# Approximate values from a learned model (not calculations)

ML-r2SCAN+rVV10 gives Fd-3m PrMg2(100) on R-3m CaCN2(01-12) (remark: this method failed a lab check) an ideal work of separation of 0.66 J m-2.
ML-r2SCAN meta-GGA gives NaLuF4 [C2/m] an effective mass of electrons of 0.58 m_e.
ML-r2SCAN meta-GGA gives CaAl13CuBIr8 [Pm] a ħω_p of 3.49 eV.
ML-r2SCAN+rVV10 with HSE06 band edges gives P63/mmc MoS2(0001) on Fd-3m CoAl2O4(110), fit 2 a valence band offset Ev(MoS2) − Ev(CoAl2O4) of 1.39 eV.
ML-r2SCAN+rVV10 predicts that a-Si30.8K9.8Al4O21N34.3 (remark: a learned potential made the glass) has a gravimetric density of 2.80 g/cm3.
ML-HSE06 hybrid DFT predicts that amorphous aluminum-germanium-arsenic-selenium (12 at.% Al, 17 at.% Ge, 34 at.% As and 37 at.% Se) (remark: a learned potential made the glass) has an estimated gap without tail states of 2.03 eV.
ML-HSE06 with spin–orbit coupling gives the ZnSe/Zn0.6875Mg0.3125Se heterojunction on Ge(001) (remark: this method failed a lab check) a valence band offset Ev(ZnSe) − Ev(Zn0.6875Mg0.3125Se) of 0.24 eV.
ML-r2SCAN meta-GGA predicts that CaAu6In [Amm2, #38] has an electrical resistivity at 300 K of 17.0 μΩ cm.